Formula; Symmetry; Theory; Remark; Result
amorphous AlMgLaOx (Al:Mg:La = 42:41:17); -; ML-r2SCAN+rVV10; a learned potential made the glass; mean coordination of the cations 4.91
Zr3SN2O12; P31m; ML-HSE06 hybrid DFT; -; predicted band gap with spin-orbit coupling 4.37 eV
Ge3RhAu4Se2; Pmmn; ML-r2SCAN meta-GGA; -; reflectance (633 nm) 54.0 %
MoNb5; C2/m; ML-r2SCAN meta-GGA; -; universal anisotropy index 3.3
TlRb2PO4; Cmc2_1; ML-r2SCAN meta-GGA; -; cohesive energy 4.42 eV/atom
rhombohedral NaErS2 (0001)/cubic CdF2 (110) heterojunction, fit 2; -; ML-r2SCAN+rVV10 with HSE06 band edges; 4f levels left out; conduction offset (film less substrate) 1.32 eV
NbV5Zr6N14; P1; ML-r2SCAN meta-GGA; -; plasmonic quality −ε1/ε2 at 633 nm 0.10
CoSi2NiMo2; P4/mmm; ML-r2SCAN meta-GGA; -; resistivity times mean free path along worst axis 19.1 ×10⁻¹⁶ Ω m²